Approximate values: calculated results with some random noise added.

The approximate r2SCAN meta-GGA data give the transition level above valence band (+2/0) for the Al_{Zn}–H_{i} pair in ZnGaInO4 (P2/m, monoclinic, alloy in an ordered configuration) (remark: at or just beyond a band edge in HSE06) as about 2.2 eV.
Applied to F as an interstitial at the interface of Si0.5Ge0.5 on Si(111) (0.65×10¹⁴ per cm²) (remark: the alloy is an ordered stand-in), approximate r2SCAN meta-GGA gives the segregation energy (from the interior of Si0.5Ge0.5) as about 0.04 eV.
As for diffusion of Ti-site In via Ti vacancies in hcp Ti, the activation energy of diffusion with approximate r2SCAN meta-GGA comes out at about 2.9 eV.
This section concerns Ga- or In-site Be at the In0.5Ga0.5P-on-GaAs(001) interface (areal density 1.56 × 10¹⁴ cm⁻²), whose segregation energy (from the interior of In0.5Ga0.5P) in approximate r2SCAN meta-GGA is about -0.21 eV.
This section concerns a Tl (0001) coating on TaN-terminated ε-Fe2N-structured Ta2N (11−21), whose work of separation in approximate r2SCAN+rVV10 is 1.85 J/m².
The approximate dielectric-dependent hybrid with spin–orbit coupling result for the hole barrier from the first layer into the second of the La0.5Bi0.5InO3/LaIn0.5Lu0.5O3 heterojunction grown on LaIn0.5Lu0.5O3(001) is about 0.23 eV.
At the approximate HSE06 hybrid DFT level, the top of the highest hop in which the guest moves for S migration by the vacancy mechanism in Si3N4 (P63/m, β-phase, on N's site, paired with a vacancy of N, charge +2) is 5.25 eV.
For the B_{Si}–Vac_{O} pair in quartz (SiO2) (P3_221, trigonal), approximate HSE06 hybrid DFT gives the binding energy (positive if they attract) (between neutral defects) as 2.94 eV.
Approximate HSE06 hybrid DFT | substitutional Sb on Ge or Si sites at the Si0.5Ge0.5/Si(110) interface (areal density 1.19 × 10¹⁴ cm⁻²) (remark: the alloy is an ordered stand-in) | segregation energy (from the interior of Si) | about -0.07 eV
The approximate r2SCAN+rVV10 with HSE06 band edges prediction for the electron barrier of Fm-3m VN(100) on Pm-3m SrTiO3(100) (remark: this method failed a lab check: a barrier's change between two metals on one substrate) is 0.42 eV.
Entry for crystalline Ti3HfN4/a-HfO2, with 7 interfacial O atoms per nm² (remark: a learned potential made the glass): approximate r2SCAN meta-GGA unrelaxed work of separation = 4.76 J/m².
For the energy relative to the main interface site (in place of Ge, in the first atomic layer of Ge) for substitutional Ga on Ge or Si sites at the Ge/Si0.25Ge0.75(001) interface (areal density 1.59 × 10¹⁴ cm⁻²) (remark: the alloy is an ordered stand-in), the approximate HSE06 hybrid DFT value is 0.1 eV.
